Estimates, from a fitted model

For each compound: ML-estimated bandgap [electron-volts]; ML-estimated thermal conductivity [W/(m K)]
Rb2Se0.02S0.98 is 2.5 1.76
K2AgP0.75As0.25S4 is 2.5 0.57
Ga2NiSe0.3S3.7 is 1.5 4.11
Na0.5GePb0.7Cd1.05S4 is 2.4 0.67
CdAg2GeSe4 is 1.4 0.55
BiCuSI2 is 1.0 0.57
orthorhombic EuGe0.96Cu2Te4Sn0.04 [No. 40] is 1.1 1.32
Mn3Cu6Si2Sn3S16 is 1.8 1.34